# Learned estimates of DFT results for materials that may not exist (not simulated directly)

When the wolframite-type InTaO4 (010)–Ag (111) interface is calculated with ML-r2SCAN+rVV10 with HSE06 band edges, the electron barrier height is 2.22 eV.
When the rock salt-type SrO (110)–Sr (001) interface is calculated with ML-r2SCAN+rVV10 with HSE06 band edges, the electron barrier height is 0.59 eV.
When Cd(0001) on MoO3(100) (molybdite structure) is calculated with ML-r2SCAN+rVV10 with HSE06 band edges, the electron barrier height is 0.44 eV.
We ran ML-r2SCAN+rVV10 with HSE06 band edges on Pt3Sn(111) on LiYF4(112) (scheelite structure) and found that its electron barrier height is 4.71 eV.
When the fluorite-type SrF2 (110)–Ag (111) interface is calculated with ML-r2SCAN+rVV10 with HSE06 band edges, the electron barrier height is 4.34 eV.
We ran ML-r2SCAN+rVV10 with HSE06 band edges on the rock salt-type NaF (110)–CoAl (110) interface and found that its electron barrier height is 2.82 eV.
We ran ML-r2SCAN+rVV10 with HSE06 band edges on the fluorite-type CeO2 (110)–Cu (111) interface and found that its electron barrier height is 0.94 eV.
We ran ML-r2SCAN+rVV10 with HSE06 band edges on RuAl(110) on La2SiO5(−101) (X1 oxyorthosilicate structure) and found that its electron barrier height is 2.70 eV.
When the berlinite-type GaPO4 (01−12)–Cu (111) interface is calculated with ML-r2SCAN+rVV10 with HSE06 band edges, the electron barrier height is 2.51 eV.
When the SiO2 (110) (rutile type)–Mg (0001) interface is calculated with ML-r2SCAN+rVV10 with HSE06 band edges, the electron barrier height is 2.87 eV.
We ran ML-r2SCAN+rVV10 with HSE06 band edges on the rock salt-type KBr (110)–Ni (111) interface and found that its electron barrier height is 2.10 eV.
We ran ML-r2SCAN+rVV10 with HSE06 band edges on Ir(111) on Sc2O3(110) (bixbyite structure) and found that its electron barrier height is 2.77 eV.